Estimated by a model fitted to DFT

According to estimated HSE06, the vacancy-carbon pair (Vac_Zr–C_i) in monoclinic ZrO2 (remark: shallow levels aren't counted) has a charge-state transition level (0/2−) under the CBM of 1.7 eV.

At the ML-predicted HSE06 level, Mg on Sn's site next to Y on Sn's site in α-SnO [P4/nmm] (remark: shallow levels aren't counted) shows a charge-state transition level (1+/1−) under the CBM of 0.39 eV.

At the estimated HSE06 level, the manganese-rhenium pair (Mn_Mg–Re_Mg) in B1 MgO (remark: shallow levels aren't counted) shows a donor ionization energy (1+/0) of 1.86 eV.

According to ML-predicted HSE06, Hf on Ga's site next to Se on O's site in β-Ga2O3 [C2/m] (remark: shallow levels aren't counted) has a charge-state transition level (5+/3+) under the CBM of 3.73 eV.

According to ML-HSE06, the silicon-manganese pair (Si_Hf–Mn_i) in monoclinic HfO2 [P21/c] (remark: shallow levels aren't counted) has a charge-state transition level (2−/3−) under the CBM of 0.23 eV.

According to ML-HSE06, the zirconium-beryllium pair (Zr_Si–Be_i) in diamond cubic Si [Fd-3m] (remark: shallow levels aren't counted) has a charge-state transition level (2+/0) under the CBM of 0.62 eV.

At the ML-estimated HSE06 level, the gold-fluorine pair (Au_Ge–F_i) in diamond-cubic Ge (remark: shallow levels aren't counted) shows a donor ionization energy (1+/0) of 0.73 eV.

At the surrogate HSE06 level, the tellurium-lithium pair (Te_O–Li_i) in ZnGaInO4 [P2/m] (an ordered alloy) (remark: shallow levels aren't counted) shows a charge-state transition level (5+/3+) under the CBM of 2.86 eV.

According to ML-predicted HSE06, the fluorine-hydrogen pair (F_i–H_i) in zinc blende AlAs (remark: shallow levels aren't counted) has a charge-state transition level (0/2−) under the CBM of 0.37 eV.

According to surrogate HSE06, the silicon-tantalum pair (Si_Zr–Ta_Hf) in ordered Hf0.5Zr0.5O2 [Pc] (an ordered alloy) (remark: shallow levels aren't counted) has a charge-state transition level (3−/4−) under the CBM of 0.22 eV.

At the ML-predicted HSE06 level, the fluorine-nitrogen pair (F_O–N_O) in B4 ZnO (remark: shallow levels aren't counted) shows a charge-state transition level (4+/1+) under the CBM of 2.49 eV.